crystal & symmetry & theory & remark & highest zone-center phonon [cm-1] \\
\hline
SnAl2MgO6 & Pbcn & ML-r2SCAN & without LO-TO splitting & 864 \\
CuMgFeF6 & P42nm & ML-r2SCAN+U & without LO-TO splitting & 522 \\